Surrogate-model predictions

Fm-3m Ir(111) on Pnma IrSi(101)
functional: ML-predicted r²SCAN+rVV10
work of separation: 4.56 J/m²

cubic Co(100) deposited on cubic BN(110)
functional: ML-predicted r²SCAN+rVV10
remark: this method failed a lab check: work of separation
work of separation: 2.61 J/m²

cubic NbN(100) deposited on tetragonal FeNi(100)
functional: ML-predicted r²SCAN+rVV10
work of separation: 2.51 J/m²

P63mc PbI2(0001) on Fm-3m NaCl(110)
functional: ML-predicted r²SCAN+rVV10
work of separation: 0.21 J/m²

hexagonal Nb₅N₆(10-10) deposited on cubic HoMg(100)
functional: ML-predicted r²SCAN+rVV10
work of separation: 4.28 J/m²

I4/mmm TiGa3(112) on Fm-3m Pb(111)
functional: ML-predicted r²SCAN+rVV10
work of separation: 1.37 J/m²

tetragonal BaTe₂(101) deposited on cubic AgCl(100)
functional: ML-predicted r²SCAN+rVV10
work of separation: 0.76 J/m²

cubic ZrRh₃(111) deposited on cubic TiRu(111)
functional: ML-predicted r²SCAN+rVV10
work of separation: 4.27 J/m²

TaN(11-20) [P-62m] deposited on cubic VIr₃(110)
functional: ML-predicted r²SCAN+rVV10
work of separation: 3.25 J/m²

P4/mcc NbTe4(111) on Pmmn TaNi3(010)
functional: ML-predicted r²SCAN+rVV10
work of separation: 3.14 J/m²

hexagonal Pt₂Si₃(10-10) deposited on cubic Au(100)
functional: ML-predicted r²SCAN+rVV10
work of separation: 2.37 J/m²

hexagonal Mg(0001) deposited on hexagonal CaAgP(10-10)
functional: ML-predicted r²SCAN+rVV10
remark: this method failed a lab check: work of separation
work of separation: 1.68 J/m²

cubic HfN(100) deposited on tetragonal RuO₂(101)
functional: ML-predicted r²SCAN+rVV10
work of separation: 3.57 J/m²

cubic HfRu(110) deposited on trigonal NiTe₂(0001)
functional: ML-predicted r²SCAN+rVV10
work of separation: 2.38 J/m²

cubic V₃Ge(110) deposited on hexagonal WN(10-12)
functional: ML-predicted r²SCAN+rVV10
work of separation: 5.74 J/m²

V(110) on a HfSi₂(111) substrate
functional: ML-predicted r²SCAN+rVV10
remark: this method has passed no lab check, and failed one on pairs that react
work of separation: 4.55 J/m²